Task: estimate the ML-DFT-r2SCAN result for Nb4MoO13 (Pm).
Answer: high-frequency dielectric constant 5.0

Q: What does ML-DFT-r2SCAN give for Ca$_5$ZnO$_6$ (C2/m)?
A: The electron effective mass m* is 0.4 mₑ.

Q: What does ML-DFT-r2SCAN give for amorphous Ta$_{0.63}$Si$_{0.37}$O$_{1.46}$N$_{0.57}$ (remark: a learned potential made the glass)?
A: The formation energy is -2.3 eV/atom.

Q: What does ML-DFT-r2SCAN give for a (001)-oriented surface of Y$_2$HfN (Immm)?
A: The E$_{vac}$ − E$_F$ is 2.9 eV.

Q: What does ML-DFT-r2SCAN give for a (111)-oriented surface of BeZn$_3$Te$_4$ (P-43m)?
A: The E$_{ads}$ of NH$_3$ (r2SCAN) is -1.3 eV.

Task: estimate the ML-DFT-r2SCAN result for Na2TiSi3O9 (R3).
Answer: ε$_∞$ (r2SCAN) 2.9

Task: estimate the ML-HSE06 with spin–orbit coupling result for In$_{0.5625}$Ga$_{0.4375}$As/InAs, strained to InAs (001) (remark: this method failed a lab check).
Answer: electron barrier from In$_{0.5625}$Ga$_{0.4375}$As into InAs -0.1 eV

Q: What does ML-r2SCAN+rVV10 give for the (110) surface of Zn2BeS3 (Cmc21)?
A: The valence band maximum below the vacuum level is 6.6 eV.

Task: estimate the ML-HSE06, on the structure from r2SCAN result for Cr$_2$ZrO$_8$ (P-3m1).
Answer: high-frequency dielectric constant 4.0

Q: What does ML-DFT-r2SCAN give for Y$_3$PdPt$_8$ (R3m)?
A: The plasma frequency is 3.8 eV.

Q: What does an ML model of the study of adsorption in HSE06+D4 (starting from r2SCAN's structures) give for a (11-20)-oriented surface of Mg$_4$RuO$_6$ (R-3c)?
A: The NH$_3$ adsorption energy (HSE06+D4) is -1.2 eV.

Q: What does ML-r2SCAN+rVV10 with HSE06 band edges give for the TiO$_2$(100) (rutile structure)/Pd(001) interface?
A: The n-type SBH is 0.5 eV.